Surrogate-model predictions for possibly hypothetical materials (not calculations)

Formula, Space group, Functional, Remark, Highest zone-center phonon [cm⁻¹]
AgScO2, P63/mmc, ML-HSE06 hybrid DFT, without LO-TO splitting, 683
Bi3MoO7, C2, ML-PBEsol+U, without LO-TO splitting, 761
La3BO6, P-1, ML-r2SCAN+U, without LO-TO splitting, 1078
SrCaO2, Pnma, ML-r2SCAN meta-GGA, without LO-TO splitting, 535
MgB2S4, R-3m, ML-r2SCAN+rVV10, without LO-TO splitting, 917
KHf2(AsO4)3, R-3c, ML-r2SCAN meta-GGA, without LO-TO splitting, 1028
Mg6Sc2GeN8, Cm, ML-r2SCAN meta-GGA, without LO-TO splitting, 759
ZrCo2Ga2, I4/mmm, ML-r2SCAN meta-GGA, without LO-TO splitting, 290